These calculated values have been blurred a little, so none is exact.

The segregation energy from bulk Si for arsenic occupying the silicon site at the interface of GaP grown on (001)-oriented silicon (at a coverage of 0.84 × 10¹⁴ atoms cm⁻²), according to approximate r2SCAN meta-GGA, is -0.2 eV.
For a system consisting of F_i at the In0.25Ga0.75N/GaN(0001) heterointerface (at a coverage of 2.85 × 10¹⁴ atoms cm⁻²), the approximate HSE06 hybrid DFT segregation energy from bulk In0.25Ga0.75N is about 0.1 eV.
Method: approximate r2SCAN meta-GGA; property: segregation energy from bulk In0.5Al0.5P; structure: Fe replacing Al, Ga or In at the interface of In0.5Al0.5P grown on (001) In0.5Ga0.5P (at a coverage of 1.55 × 10¹⁴ atoms cm⁻²); value: about 0.0 eV.
The value we adopt for the approximate r2SCAN meta-GGA segregation energy from bulk Al0.5Ga0.5As of a substitutional Cd impurity (Al or Ga site) at the Al0.5Ga0.5As/GaAs(001) interface (at a coverage of 1.56 × 10¹⁴ atoms cm⁻²) is about -0.04 eV.
The entry for a substitutional Sc impurity (Al or Ga site) at the Al0.25Ga0.75As/GaAs(001) interface (at a coverage of 1.56 × 10¹⁴ atoms cm⁻²) records the approximate HSE06 hybrid DFT segregation energy from bulk GaAs as about -0.1 eV.
In the case of substitutional Pb on Ge or Si sites at the Si0.5Ge0.5/Ge(001) interface (at a coverage of 0.78 × 10¹⁴ atoms cm⁻²) (remark: the alloy is an ordered stand-in), the segregation energy from bulk Si0.5Ge0.5 from approximate r2SCAN meta-GGA is -0.03 eV.
The segregation energy from bulk In0.5Ga0.5P obtained with approximate r2SCAN meta-GGA for Zn replacing Al, Ga or In at the interface of In0.5Al0.5P grown on (001) In0.5Ga0.5P (at a coverage of 0.78 × 10¹⁴ atoms cm⁻²) is about 0.00 eV.
For a system consisting of a substitutional N impurity (As or P site) at the In0.5Ga0.5As/InP(001) interface (at a coverage of 1.43 × 10¹⁴ atoms cm⁻²), the approximate HSE06 hybrid DFT segregation energy from bulk In0.5Ga0.5As is -0.1 eV.
As for selenium substituted for germanium or silicon at the interface of Ge grown on Si(110) (at a coverage of 1.59 × 10¹⁴ atoms cm⁻²), the segregation energy from bulk Ge with approximate r2SCAN meta-GGA comes out at about 0.1 eV.
In approximate r2SCAN meta-GGA, the segregation energy from bulk AlAs associated with a substitutional Si impurity (Al or Ga site) at the AlAs/GaAs(001) interface (at a coverage of 0.78 × 10¹⁴ atoms cm⁻²) is -0.1 eV.
Entry for Ga replacing Ge or Si at the interface between Si0.5Ge0.5 and the Si(110) substrate (at a coverage of 0.6 × 10¹⁴ atoms cm⁻²) (remark: the alloy is an ordered stand-in): approximate r2SCAN meta-GGA segregation energy from bulk Si0.5Ge0.5 = about 0.0 eV.
The predicted segregation energy from bulk Si for Bi in place of Ge or Si at the interface of Si on Si0.75Ge0.25(001) (0.83×10¹⁴ per cm²) (remark: the alloy is an ordered stand-in), using approximate r2SCAN meta-GGA, is about 0.02 eV.
Within approximate HSE06 hybrid DFT, the segregation energy from bulk AlN for a substitutional Si impurity (Al or Ga site) at the AlN/GaN(0001) interface (at a coverage of 2.85 × 10¹⁴ atoms cm⁻²) comes to -0.4 eV.
For Sc in place of Al, Ga or In at the interface of In0.5Al0.5P on In0.5Ga0.5P(001) (1.55×10¹⁴ per cm²), approximate HSE06 hybrid DFT gives the segregation energy from bulk In0.5Ga0.5P as 0.04 eV.
Next is interstitial Li at the Si0.5Ge0.5/Si(001) interface (at a coverage of 1.69 × 10¹⁴ atoms cm⁻²) (remark: the alloy is an ordered stand-in), where approximate HSE06 hybrid DFT puts the segregation energy from bulk Si0.5Ge0.5 at about -0.04 eV.
The segregation energy from bulk GaAs for a substitutional Ge impurity (Ga or In site) at the In0.25Ga0.75As/GaAs(001) interface (at a coverage of 0.78 × 10¹⁴ atoms cm⁻²), according to approximate r2SCAN meta-GGA, is 0.00 eV.
The approximate r2SCAN meta-GGA data give the segregation energy from bulk Si0.75Ge0.25 for Sb replacing Ge or Si at the interface between Si0.75Ge0.25 and the Si(001) substrate (at a coverage of 1.69 × 10¹⁴ atoms cm⁻²) (remark: the alloy is an ordered stand-in) as about 0.05 eV.
